Estimates for ideal, clean interfaces

SmRh(110)/MoB2(10-11) interface
functional: ML-r²SCAN+rVV10
work of separation: 3.62 J/m²

KNdTe2(0001)/Sr2NI(11-20) interface
functional: ML-r²SCAN+rVV10
work of separation: 0.37 J/m²

AlB2(10-12)/InGaSb2(112) [zincblende (110)] interface
functional: ML-r²SCAN+rVV10
remark: this method failed a lab check: work of separation
work of separation: 1.34 J/m²

Al(111) on C-terminated tungsten carbide-type WC(0001)
functional: ML-r²SCAN+rVV10
remark: this method has passed no lab check, and failed one on pairs that react
work of separation: 5.65 J/m²

Ir4Si5(001)/hexagonal MoTe2(0001) interface
functional: ML-r²SCAN+rVV10
remark: this method failed a lab check: work of separation
work of separation: 1.19 J/m²

Ho(10-10)/ZrPtGe(001) interface
functional: ML-r²SCAN+rVV10
work of separation: 3.68 J/m²

Mn2Au(001)/NaF(100) interface
functional: ML-r²SCAN+rVV10
remark: this method failed a lab check: work of separation
work of separation: 0.96 J/m²

CaMg2N2(0001)/OsAs2(010) interface
functional: ML-r²SCAN+rVV10
work of separation: 0.85 J/m²

Fm-3m YH2(110) on Pm-3m LaCd(100)
functional: ML-r²SCAN+rVV10
work of separation: 1.47 J/m²

Cs2S(100)/MgTi2O5(110) interface
functional: ML-r²SCAN+rVV10
work of separation: 0.46 J/m²

La2BiO2(103)/GdNbO4(010) interface
functional: ML-r²SCAN+rVV10
remark: this method failed a lab check: work of separation
work of separation: 0.96 J/m²

Fe(110) on tugarinovite-type MoO2(010)
functional: ML-r²SCAN+rVV10
remark: this method has passed no lab check, and failed one on pairs that react
work of separation: 2.37 J/m²

Ba3V2O8(0001)/Se(10-10) interface
functional: ML-r²SCAN+rVV10
work of separation: 0.37 J/m²

hexagonal C(0001)/TiAl(101) interface
functional: ML-r²SCAN+rVV10
work of separation: 0.65 J/m²

CaMg2Bi2(0001)/LaSeF(0001) interface
functional: ML-r²SCAN+rVV10
work of separation: 0.78 J/m²

TiSb2(110)/Mg(0001) interface
functional: ML-r²SCAN+rVV10
work of separation: 1.38 J/m²